# Machine-learning estimates (not calculations)

Crystal	Symmetry	Case	Theory	Remark	Result
RaGe	#63	(0 1 0) surface plane	ML-r2SCAN	-	work function Φ 1.7 eV
ordered Zr0.875Ti0.125O2	#1	-	ML-r2SCAN	-	ε_elec from r2SCAN 5.1
L12 NbRh3 (110) deposited on orthorhombic Y3Ge4 (001)	-	-	ML-r2SCAN+rVV10	this method failed a lab check	interfacial work of separation 4.3 J/m2
Heusler Co2FeSi (100) deposited on cubic SrS (100)	-	-	ML-r2SCAN+rVV10 with HSE06 band edges	this method failed a lab check	n-type Schottky barrier 0.5 eV
Rb2TePbIBr8	#2	-	ML-r2SCAN+rVV10	-	electron effective mass 2.7 m_0
TiAgAl6	#187	(10-14) surface plane	ML-r2SCAN	-	surface energy σ 1.2 J/m2
Mn3Co2Si3O12	#230	-	ML-r2SCAN+U	-	electron effective mass 10 m_0
68SnO2-23WO3-9ZnO glass (mol%)	-	-	ML-r2SCAN+rVV10	a learned potential made the glass	Young's modulus 99 GPa
K2NpFe3TeO12	#176	-	ML-HSE06	-	estimated energy gap 2.8 eV
BaSi6/β-Ga2O3 (100) Schottky junction	-	-	ML-r2SCAN with HSE06 band edges	this method failed a lab check	n-type Schottky barrier 0.0 eV
Cs3PdF6	#14	-	ML-r2SCAN	-	estimated energy gap 1.0 eV
Rb2MgPd2O6	#12	-	ML-r2SCAN	-	E_f -1.4 eV atom⁻¹
amorphous Ge17As54Te29	-	-	ML-r2SCAN+rVV10	a learned potential made the glass	Young's modulus 26 GPa
39.9B2O3-60.1HfO2 glass (mol%)	-	-	ML-r2SCAN	a learned potential made the glass	static relative permittivity 10
AgGaSnO2	P1	-	ML-r2SCAN+rVV10	-	incompressibility 73 GPa
NiCd3	#194	(10-10) surface plane	ML-r2SCAN+rVV10	-	work function Φ 4.2 eV